Surrogate-model predictions (not first-principles results):

Compound	Symmetry	Case	Functional	Remark	Result
C2/c Ba2ZnO3(001) on R-3m Sr3P2O8(01-12)	-	-	ML-r2SCAN+rVV10 with HSE06 band edges	-	valence band lineup (film measured from the substrate) 1.5 eV
monoclinic Ba2AlS3Cl3	P2	-	ML-r2SCAN+rVV10	-	predicted bandgap energy 2.9 eV
orthorhombic VFe2Pd5	Pbam	(010) slab	ML-DFT-r2SCAN	-	workfunction 4.5 eV
trigonal InGeAsS	P3m1	neutral vacancy on the sulfur sublattice, S-rich	ML-r2SCAN+rVV10	-	E_f 2.5 eV
zirconium carbide contact to InGaAs2 (001)	-	-	ML-DFT-r2SCAN	-	interface energy per unit area 0.3 J m-2
trigonal Ba10(PO4)6S	P-3	-	ML-DFT-HSE06	-	predicted bandgap energy 4.5 eV
ZnTe0.75Se0.25/indium phosphide on CdTe(110)	-	-	ML-HSE06+SOC	this method failed a lab check	conduction band lineup (second layer measured from the first layer) -0.8 eV
In0.1875Ga0.8125P/AlSb on In0.1875Al0.8125As(001)	-	-	ML-HSE06+SOC	this method failed a lab check	conduction band lineup (second layer measured from the first layer) 0.1 eV
tetragonal SrRhIrAs2	I-4m2	-	ML-DFT-r2SCAN	-	predicted bandgap energy 0.0 eV
cubic PtRhB	F-43m	-	ML-DFT-r2SCAN	-	predicted bandgap energy 0.0 eV
P2_1/m vanadium pentoxide (001) on R-3c Al6Ge5 (10-11)	-	-	ML-r2SCAN+rVV10 with HSE06 band edges	-	valence band lineup (film measured from the substrate) -2.3 eV
CdS0.125Te0.875/Hg0.5625Mg0.4375Te on CdTe(001)	-	-	ML-HSE06+SOC	this method failed a lab check	conduction band lineup (second layer measured from the first layer) -0.1 eV
hexagonal Er5Ni3Si	P63/mcm, #193	nickel–erbium anti-site defect pair, charge: 0	ML-DFT-r2SCAN	-	antisite pair formation energy (nearby sites) 2.7 eV
triclinic Ga21Fe3As8P16	P-1	arsenic-site tungsten	ML-r2SCAN+rVV10 with HSE06 band edges	further charges may be stable	transition level ε(0/-) measured from the VBM 0.7 eV
monoclinic La3Be2Nb3V2O19	Pc	-	ML-r2SCAN+rVV10	-	CBM effective mass 5 m_0
monoclinic Fe15NiP64	C2	(401) slab, from the bulk band edges	ML-DFT-HSE06	-	VBM depth below vacuum 5.7 eV
triclinic Ba3MgUS6	P1	calculated at 300 K	ML-DFT-r2SCAN	-	phonon thermal conductivity of the isotopically pure crystal 1.5 W/m·K
Fm-3m sodium selenide (111) on Cmc2_1 Rb2Se3 (110)	-	-	ML-r2SCAN+rVV10	this method failed a lab check	ideal work of separation 0.3 J m-2
triclinic PtFe3Cr2(PO4)6	P1	-	ML-r2SCAN+U	-	CBM effective mass 12 m_0
monoclinic sodium aluminum tungstate	C2/c	-	ML-DFT-HSE06	-	predicted bandgap energy 5.9 eV
tetragonal Ra3FeUO7	I4mm	-	ML-DFT-r2SCAN	-	formation enthalpy -2.9 eV/atom
LaBi3Te3Se3	I-42d	-	ML-r2SCAN+rVV10	-	isotope-pure κph at T = 300 K, averaged over directions (BTE, r2SCAN) 0.8 W/m·K
cadmium (0001) deposited on Sr-terminated strontium hafnate (010) (orthorhombic perovskite structure)	-	-	ML-r2SCAN+rVV10	this method failed a lab check	ideal work of separation 0.7 J m-2
trigonal V3C2	P3m1	(11-20) slab	ML-DFT-r2SCAN	-	surface energy per unit area 3.1 J m-2
Sc2Hf2C3N	R-3m	-	ML-DFT-HSE06	-	predicted bandgap energy 0.0 eV
trigonal Ga8CrV7O24	P-3m1	(20-21) slab, from the bulk band edges	ML-DFT-HSE06	-	VBM depth below vacuum 5.7 eV
orthorhombic Hf3ZrP8	Pnnm	(130) slab	ML-DFT-r2SCAN	-	workfunction 4.5 eV
orthorhombic Y3Ni4V4	Immm	-	ML-r2SCAN, quasi-harmonic to first order	-	r²SCAN orientation-averaged coefficient of linear thermal expansion at 300 K 11 10⁻⁶/K
P-3m1 nickel ditelluride (0001) on I-42d silica (101)	-	-	ML-r2SCAN+rVV10	this method failed a lab check	ideal work of separation 0.9 J m-2
rhombohedral ZnBe8N6	R-3m	-	ML-DFT-r2SCAN	-	elastic shear modulus 141 GPa
orthorhombic BaPdIn	Pnma	neutral vacancy on the barium sublattice, Ba-rich	ML-DFT-r2SCAN	-	E_f 2.3 eV
LiAl2(OH)6Cl	P63/mcm	-	ML-DFT-r2SCAN	-	isotope-pure κph at T = 300 K, averaged over directions (BTE, r2SCAN) 5 W/m·K